Properties predicted by machine learning (not first-principles results)

Calculations on BeSi3B21As3 (space group P1) with ML-r2SCAN+rVV10 shifted to the HSE06 gap yield a RI at 589 nm of 3.0. Calculations on antifluorite magnesium plumbide with ML-r2SCAN shifted to the HSE06 gap yield a RI at 589 nm of 5.6. With ML-r2SCAN shifted to the HSE06 gap, we obtain for Li$_2$ZnTiO$_4$ (space group P2$_1$/c) a RI at 589 nm of 1.9. With ML-r2SCAN shifted to the HSE06 gap, we obtain for Rb5Na4HfRu2F23 (space group P2/m) a RI at 589 nm of 1.5. With ML-r2SCAN shifted to the HSE06 gap, we obtain for Li$_5$AlS$_4$ (space group Pmmn) a RI at 589 nm of 2.0. Calculations on FeSbF$_6$ (space group R$\bar{3}$) with ML-r2SCAN+U shifted to the HSE06 gap yield a RI at 589 nm of 1.8. With ML-r2SCAN+U shifted to the HSE06 gap, we obtain for Rb$_8$Al$_8$Fe$_7$SnF$_{48}$ (space group P$\bar{1}$) a RI at 589 nm of 1.5. With ML-r2SCAN+U+rVV10 shifted to the HSE06 gap, we obtain for GaBr$_2$Cl (space group Pa$\bar{3}$) a RI at 589 nm of 1.8. With ML-r2SCAN shifted to the HSE06 gap, we obtain for ordered Ga$_{1.75}$In$_{0.25}$O$_3$ (space group P$\bar{1}$) a RI at 589 nm of 1.9. Calculations on Rb2Ag2ThS4 (space group C2/m) with ML-r2SCAN+rVV10 shifted to the HSE06 gap yield a RI at 589 nm of 2.4. Calculations on Ra2BiBrO6 (space group Fm-3m) with ML-r2SCAN shifted to the HSE06 gap yield a RI at 589 nm of 2.6. With ML-r2SCAN shifted to the HSE06 gap, we obtain for Sr$_2$NiO$_4$ (space group Pbam) a RI at 589 nm of 3.0.